## amorphous SiO2/HfO2 with an oxide layer of 75% Nb and 25% P
ML-r2SCAN results
remark: a learned potential made the glass; this method failed a lab check; the HfO2 is largely crystalline
threshold shift: -0.33 V

## Ge0.25Si0.75/Si0.6875Ge0.25Sn0.0625 heterostructure grown on Si0.5Ge0.5(001)
ML-HSE06+SOC results
remark: this method failed a lab check
hole barrier from the first layer into the second: -0.1 eV